Surrogate-model predictions

compound	functional	W_sep [J m⁻²]
Immm CsS(011) on R-3m RbHoSe2(10-14)	ML-predicted r2SCAN+rVV10	0.3